# Neural-network predictions for real and hypothetical materials

When a MgNi<sub>7</sub>As<sub>2</sub>(001) slab (I4/mmm) is calculated with ML-DFT-r2SCAN, the work function φ is 4.59 eV. We ran ML-DFT-r2SCAN on amorphous Ga67Hf19Zr14 oxide (remark: a learned potential made the glass) and found that its low-frequency dielectric constant is 14.3. We ran ML-r2SCAN with HSE06 band edges on V<sub>Al</sub> in Sr<sub>2</sub>AlSiNi<sub>4</sub>O<sub>9</sub> (C2) (growth conditions giving the lowest defect formation energy) (remark: further charges may be stable) and found that its formation energy with the Fermi level at midgap is 2.19 eV. We ran ML-DFT-r2SCAN on In<sub>2</sub>S<sub>5</sub> (I4/m) and found that its G is 13.8 GPa. We ran ML-r2SCAN+rVV10 on amorphous Ge32Sb14S54 (remark: a learned potential made the glass) and found that its tensile modulus is 26.2 GPa. We ran ML-DFT-HSE06 on In on Sb's site in Y3Cu3Sb4 (I-43d) (remark: further charges may be stable) and found that its transition level ε(0/1-) measured from the VBM is 0.18 eV. We ran ML-r2SCAN and r2SCAN+rVV10 on Pm2Sn3S4O6 (P4222) and found that its electronic contribution to the dielectric constant is 5.40. When Pb(001) on Cu2O(111) (cuprite structure) is calculated with ML-r2SCAN+rVV10 with HSE06 band edges, the barrier height Φ<sub>Bn</sub> is 0.91 eV. We ran ML-DFT-HSE06 on V<sub>Zn</sub> in CdZnO<sub>2</sub> (Cm) (remark: further charges may be stable) and found that its transition level ε(0/1-) measured from the VBM is 0.84 eV. When the (100) surface of Ba4SiSeI2 (P2/m) is calculated with ML-r2SCAN+rVV10, the work function φ is 2.55 eV. When P41212 Ti5Si4(001) on I-42m NiSi3P4(100), fit 2 is calculated with ML-r2SCAN+rVV10 (remark: this method failed a lab check), the work of separation is 2.66 J m-2. When GdTlBr6 (C2) is calculated with ML-r2SCAN+U+rVV10, the formation energy per atom is -1.29 eV atom⁻¹. When a MgPd<sub>2</sub>P(130) slab (Cmcm) is calculated with ML-DFT-r2SCAN, the E<sub>ads</sub>(H) from r2SCAN is -0.33 eV. We ran ML-DFT-r2SCAN on Cs<sub>2</sub>RhF<sub>5</sub> (P4/mmm) and found that its hole effective mass m<sub>p</sub>* is 10.3 mₑ. We ran ML-DFT-r2SCAN on an Ag<sub>3</sub>Sn<sub>2</sub>(100) slab (P2<sub>1</sub>/m) and found that its adsorption energy of CO calculated with the r²SCAN functional is -0.22 eV. When Sc3Zn3Al2 (Cmcm) is calculated with ML-DFT-r2SCAN (remark: without LO-TO splitting), the highest optical phonon frequency at Γ is 333 1/cm.